Estimates for ideal, clean interfaces

Ga(010) on BaO-ended BaZrO3(001) (cubic perovskite structure) / ML-predicted r2SCAN+rVV10 (remark: this method failed a lab check: a work of adhesion's change between two substrates) / work of separation: 0.83 J/m²
cubic RuAl(110)/tetragonal Mo5Si3(110) junction / ML-predicted r2SCAN+rVV10 / work of separation: 4.51 J/m²